compound & space group & functional & ħω_p (intraband, unscreened) [eV] \\
\hline
FeCo2Be & P4/mmm, tetragonal & ML-DFT-r2SCAN & 5.5 \\
Ti2IrPdCu2Zr2 & P-4m2, tetragonal & ML-DFT-r2SCAN & 3.3 \\
SrCaSn3 & Cmcm, orthorhombic & ML-DFT-r2SCAN & 3.1 \\
Zr3AlGa2Zn3 & P-62m, hexagonal & ML-DFT-r2SCAN & 2.6 \\
Y2Pd3Au4 & Cmce, orthorhombic & ML-DFT-r2SCAN & 3.6 \\
ScMg2Al & P4/mmm, tetragonal & ML-DFT-r2SCAN & 5.0 \\
Mg5CrRh6 & Immm, orthorhombic & ML-DFT-r2SCAN & 4.3 \\
Mg4YAu5 & P4/mmm & ML-DFT-r2SCAN & 7.1 \\
BaCaAg3 & Cmcm, orthorhombic & ML-DFT-r2SCAN & 3.8 \\
LiAu2Tl & Cmcm, orthorhombic & ML-DFT-r2SCAN & 5.9 \\
Cu7Sn6 & R-3m, rhombohedral & ML-DFT-r2SCAN & 6.1 \\
NiCr5Ga2 & Pbam, orthorhombic & ML-DFT-r2SCAN & 2.1 \\
Ti3La7 & Pmc2_1, orthorhombic & ML-DFT-r2SCAN & 1.8 \\
ordered Hf0.5Zr4.5In & P4/mmm, tetragonal & ML-r2SCAN+rVV10 & 2.7 \\
Sc6Ge3Se2Te & C2/m, monoclinic & ML-DFT-r2SCAN & 2.3 \\
Ba2Zn2Sn3 & Cmcm & ML-DFT-r2SCAN & 2.4 \\
Ba2Sn2Bi & Cmmm, orthorhombic & ML-DFT-r2SCAN & 3.0 \\
Y2GeSe & R-3m & ML-DFT-r2SCAN & 2.1 \\
Y3Lu7InPt11 & R-3m, rhombohedral & ML-DFT-r2SCAN & 4.3 \\
TlCr2Se6 & C2/m, monoclinic & ML-r2SCAN+rVV10 & 2.3 \\
Sr3Mg12Ge3Pt3Au2 & Pmma, orthorhombic & ML-DFT-r2SCAN & 3.0 \\
Hf4As2N & Fd-3m, cubic & ML-DFT-r2SCAN & 2.6 \\
ScTi2Ni3 & P4/mmm, tetragonal & ML-DFT-r2SCAN & 4.3 \\
Ir3AuBi8 & R-3, rhombohedral & ML-r2SCAN+rVV10 & 3.1 \\
Tb3SeSi2 & Immm, orthorhombic & ML-DFT-r2SCAN & 3.4 \\
Y2Mg2Co3Sn2Ru & Pmm2, orthorhombic & ML-DFT-r2SCAN & 2.1 \\
Ba2Au7Ge & Immm & ML-DFT-r2SCAN & 3.8 \\
CaCoBi2 & Cmcm & ML-r2SCAN+rVV10 & 3.0 \\
Ti5Rh3 & P4/mmm, tetragonal & ML-DFT-r2SCAN & 3.6 \\
Pd3PaO8 & R-3m, rhombohedral & ML-DFT-r2SCAN & 1.4 \\
NdPaZn6NiRh & P-1, triclinic & ML-DFT-r2SCAN & 2.9 \\
Ho3Os4Cr13 & Pm-3n & ML-DFT-r2SCAN & 1.6 \\